Estimates, from a fitted model

The ML-estimated thermal conductivity k associated with Ag0.97Cu0.03BiSe2 is 0.67 W/(m K).

The ML-estimated thermal conductivity k associated with Sc0.96Yb0.04BO3 is 21.0 W/(m K).

The ML-estimated thermal conductivity k associated with TmCoSb is 1.03 W/(m K).

The ML-estimated thermal conductivity k associated with K9BiTe6 is 2.01 W/(m K).